Crystal	Space group	System	Theory	E_vac − E_VBM [eV]
Ca3CrO6	No. 139	(213) facet	ML-r²SCAN	5.3
HfK2Sc2Se6	No. 12	(100) facet	ML-r²SCAN+rVV10	3.7
Cs3Li3Rb2S4	No. 12	(100) facet	ML-r²SCAN	2.3
GePbS2	No. 14	(110) facet	ML-r²SCAN+rVV10	5.0
N9Sb	No. 148	(0001) facet	ML-r²SCAN+rVV10	7.0
O16Ti7Y	No. 71	(010) facet	ML-r²SCAN	7.2
AgCdFr4Sb7	No. 2	(01-1) facet	ML-r²SCAN	3.1
Ca3Cu8O11	No. 59	(021) facet	ML-r²SCAN+U	4.9